Machine-learning estimates, not calculations

formula  method  remark  ideal work of separation [J/m2]
WC (10-11) (P-6m2) with an Au (100) (Fm-3m) overlayer  surrogate r2SCAN+rVV10  -  3.4
Nb5Te4 (110) (I4/m) with a HoTl (100) (Pm-3m) overlayer  surrogate r2SCAN+rVV10  -  1.8
HgCdO2 (010) (C2/m) with an YbHg (110) (Pm-3m) overlayer  surrogate r2SCAN+rVV10  this method failed a lab check: work of separation  2.6
VNi3 (001) (I4/mmm) with a NiS (02-21) (R3m) overlayer  surrogate r2SCAN+rVV10  -  3.4
MgS (100) (Fm-3m) with a ZrSi2 (021) (Cmcm) overlayer  surrogate r2SCAN+rVV10  this method failed a lab check: work of separation  0.4
GdScO3 (100) (Pnma) with a SrTa2O6 (001) (Pnma) overlayer  surrogate r2SCAN+rVV10  -  1.8
Rh (111) (Fm-3m) with a NbGa3 (001) (I4/mmm) overlayer  surrogate r2SCAN+rVV10  -  4.4
TiN (001) bonded to Sc-terminated ScB2 (0001) (aluminium diboride type)  surrogate r2SCAN+rVV10  this method has passed no lab check, and failed one on pairs that react  2
ScPt3 (111) (Pm-3m) with a TiSb2 (112) (I4/mcm) overlayer  surrogate r2SCAN+rVV10  -  2.9
Sr4As2O (001) (I4/mmm) with a MgV2O6 (001) (C2/m) overlayer  surrogate r2SCAN+rVV10  -  1.8
CuAu(101) on LiGaO2(010) (β-NaFeO2 structure)  surrogate r2SCAN+rVV10  this method failed a lab check: a work of adhesion's change between two substrates  1.1
Ag2SiS3 (001) (P2_1/c) with an InGaO3 (10-12) (P6_3/mmc) overlayer  surrogate r2SCAN+rVV10  -  0.5
W2C (010) (Pbcn) with a ZrPtGe (100) (Pnma) overlayer  surrogate r2SCAN+rVV10  -  5
Ba2CaWO6 (110) (I4/m) with a Ni3Sn4 (001) (C2/m) overlayer  surrogate r2SCAN+rVV10  this method failed a lab check: work of separation  0.9
ScAl3C3 (0001) (P6_3/mmc) with a SrAg5 (0001) (P6/mmm) overlayer  surrogate r2SCAN+rVV10  this method failed a lab check: work of separation  1.5
Co2B (211) (I4/mcm) with a NbSi2 (0001) (P6_222) overlayer  surrogate r2SCAN+rVV10  -  4.1
RuTe2 (100) (Pa-3) with a Pd2B (010) (Pnnm) overlayer  surrogate r2SCAN+rVV10  this method failed a lab check: work of separation  1.6
Y4C5 (100) (Pbam) with a Co (0001) (P6_3/mmc) overlayer  surrogate r2SCAN+rVV10  -  2.1
Im-3m W(110) on I4/mmm SnF4(001)  surrogate r2SCAN+rVV10  this method failed a lab check: work of separation  0.9
BaWO4 (112) (I4_1/a) with a HfSi2 (010) (Cmcm) overlayer  surrogate r2SCAN+rVV10  this method failed a lab check: work of separation  1
Na (110) bonded to LaScO3 (010) (orthorhombic perovskite type)  surrogate r2SCAN+rVV10  this method failed a lab check: a work of adhesion's change between two substrates  1.1
LaSF (101) (P4/nmm) with a Cu (110) (Fm-3m) overlayer  surrogate r2SCAN+rVV10  this method failed a lab check: work of separation  1.2
R-3m PdCoO2(01-12) on Pm-3m YbPd(110)  surrogate r2SCAN+rVV10  -  2.5
P63/mmc AlTi4N3(0001) on P63/mmc Dy(10-10)  surrogate r2SCAN+rVV10  -  2.9